These calculated values have been blurred a little, so none is exact.

If approximate r2SCAN+rVV10 is used for the tetragonal SrTiN₂(001)/cubic BP(100) interface, the resulting interface separation energy is about 2.32 J/m^2.
Approximate r2SCAN | a Nb_Hf-Zr_Hf pair in monoclinic HfO₂ | E_bind ((Nb_Hf–Zr_Hf)⁰ from Nb_Hf⁰ + Zr_Hf⁰, positive if bound) | -0.16 eV
If you need the E_bind (neutral pair from neutral constituents, positive if bound) for a Ge_Al-Zn_Al pair in AlN, approximate HSE06 gives 4.39 eV.
[approximate r2SCAN+rVV10 with HSE06 band edges] The Φ_Bp for tetragonal Mo₂B(101)/orthorhombic YFeO₃(001) (remark: this method failed a lab check: a barrier's change between two metals on one substrate) is about 2.67 eV.
With exchange and correlation described by approximate HSE06, the E_bind (neutral pair from neutral constituents, positive if bound) for a Cl_O-Oᵢ pair in alpha-Al₂O₃ (R3̄c) is 4.48 eV.
Using approximate r2SCAN, we find that the three-dimensional diffusion barrier (upper limit) for diffusion of the In_Be-V_Be complex in wurtzite BeO (charge state -1) is 2.87 eV.
Approximate r2SCAN most negative segregation energy for C solute in Au at 500 K: -0.5 eV.
In approximate PBE0, the E(0/-) - E_VBM associated with a Li_Al-V_N pair in AlN is 3.00 eV.
